Surrogate-model predictions

The Re–N complex (Re_Al–N_O) in theta-alumina (C2/m, No. 12) was studied in estimated HSE06 hybrid DFT (remark: shallow levels aren't counted), where its (0/+) CTL above the VBM equals 3.26 eV.